The numbers that follow are not calculations or measurements: all are machine-learned estimates of what the specified method would give. Some random noise has been added.

Using surrogate r²SCAN, we find that the segregation energy (negative when the best interface site is more stable than a site inside the semiconductor) for a single arsenic atom replacing Ge at the interface between TiSi2 and Ge (100) (remark: an idealized interface) is -1.5 eV.
Q: What is the surrogate HSE06 association energy (positive = bound) for neutral defects for interstitial H next to interstitial Hf in zinc-blende InP (F-43m)? A: about 1.9 eV.
The surrogate r2SCAN+rVV10 functional places the relaxed film-substrate work of separation for the Sb (0001)/monazite-structured LaPO4 (010) junction incorporating sulfur at a dose of 1.2e15 cm^-2 (remark: this method failed a lab check: a work of adhesion's change between two substrates) at 0.3 J m⁻².
Surrogate HSE06 predicts the E$_b$ (neutral pair from neutral constituents, energy released on pairing) for Bi on O's site next to Cu on Al's site in theta-Al2O3 (C2/m) to be 4.0 eV.
The predicted binding energy E_b (positive = bound) for neutral pair from neutral constituents for the Fe-Pd pair (Fe_i–Pd_i) in zinc-blende SiGe (ordered alloy), using surrogate HSE06, is 0.7 eV.
Property: segregation energy (minimum dopant energy over interface sites minus its energy within the semiconductor); system: the Nb_i defect at the boundary between Si (111) and a film of Cd (remark: an idealized interface); surrogate r²SCAN value: -1.3 eV.
The short answer is that the surrogate r²SCAN segregation energy for a single boron interstitial at the interface of PdSn3 (relaxed from COD 1536193) on Si (100) (remark: an idealized interface) is -3.9 eV.
Evaluating the work of separation (relaxed, with the impurity staying on whichever surface gives the lower energy) for an overlayer of Ir (001) on rutile-structured IrO2 (110) with oxygen at 3/4 monolayer coverage at the buried interface (remark: not checked against measurements) with surrogate r²SCAN gives 0.8 J m⁻².
With exchange and correlation described by surrogate r²SCAN, the segregation energy (best interface site versus semiconductor bulk, negative values favour pile-up) for indium on the Ge sublattice at the interface of Eu on Ge (100) (remark: an idealized interface) is -0.83 eV.
For a system consisting of an interface between Pt3Si (cementite type) and SiGe (100) containing one indium atom in place of a host Si atom (remark: an idealized interface), the surrogate r²SCAN interface segregation energy is -1.4 eV.
Property: segregation energy (dopant energy at the best interface site minus that inside the semiconductor); system: an interstitial fluorine atom at the interface of Gd (hcp) on SiGe (110) (remark: an idealized interface); surrogate r²SCAN value: -6.2 eV.
For a system consisting of a vacant site bordered by two As and one Te in substitutional positions in α-Ge, the surrogate HSE06 total binding energy (energy released on assembling the neutral cluster from isolated neutral defects) is 5.2 eV.
For the segregation energy per atom (most stable interface position minus a position inside the semiconductor) for the Nb_i defect located at the SiGe (100)/BeCu boundary (remark: an idealized interface), the surrogate r²SCAN value is -2.2 eV.
